Surrogate-model predictions

1. P-AuBr (001) covered by orthorhombic SrSi6N8 (100): ML-estimated r²SCAN+rVV10 work of separation 0.3 J/m²
2. cubic BaO (100) covered by orthorhombic Pt3Ge2 (001): ML-estimated r²SCAN+rVV10 (remark: this method failed a lab check: work of separation) work of separation 1.14 J/m²
3. β′-TaRu (101) covered by hexagonal Hf2S (10-12): ML-estimated r²SCAN+rVV10 work of separation 3.7 J/m²
4. orthorhombic Rh2O3 (001) covered by β-Ta2N (10-10): ML-estimated r²SCAN+rVV10 (remark: this method failed a lab check: work of separation) work of separation 4.5 J/m²
5. cubic TiIr3 (110) covered by hexagonal Mo2GaC (0001): ML-estimated r²SCAN+rVV10 work of separation 5.85 J/m²
6. cubic Sr3SnO (110) covered by hexagonal ZrB2 (10-11): ML-estimated r²SCAN+rVV10 work of separation 1.1 J/m²
7. rhombohedral CuRhO2 (10-14) covered by orthorhombic TlF (100): ML-estimated r²SCAN+rVV10 work of separation 0.51 J/m²
8. R-3m Bi(01-12) on Fm-3m NbN(100): ML-estimated r²SCAN+rVV10 work of separation 1.04 J/m²